# Output of a DFT surrogate for real and hypothetical materials (not first-principles results)

ML-DFT-r2SCAN run on orthorhombic Sr2AuV5 intermetallic (space group Cmcm) finished: E_coh with spin-orbit coupling = 3.78 eV atom⁻¹
ML-DFT-r2SCAN run on cubic Co2SiOs5Pt7 (space group Fm-3m) finished: E_coh with spin-orbit coupling = 5.89 eV atom⁻¹
ML-DFT-r2SCAN run on orthorhombic LuRuGe (lutetium ruthenium germanide) (space group Ima2) finished: E_coh with spin-orbit coupling = 5.48 eV atom⁻¹
ML-DFT-r2SCAN run on orthorhombic Ca3Co2Ga7 intermetallic (space group Cmmm) finished: E_coh with spin-orbit coupling = 3.30 eV atom⁻¹
ML-DFT-r2SCAN run on La6MgRh (space group I4/mmm) finished: E_coh with spin-orbit coupling = 3.96 eV atom⁻¹
ML-DFT-r2SCAN run on hexagonal BaGaPd4Sn2 intermetallic (space group P-6m2) finished: E_coh with spin-orbit coupling = 4.06 eV atom⁻¹
ML-DFT-r2SCAN run on NV4Mn5 (space group P4/mmm) finished: E_coh with spin-orbit coupling = 4.26 eV atom⁻¹
ML-DFT-r2SCAN run on orthorhombic Mg4AuSn3 intermetallic (space group Pmmm) finished: E_coh with spin-orbit coupling = 2.62 eV atom⁻¹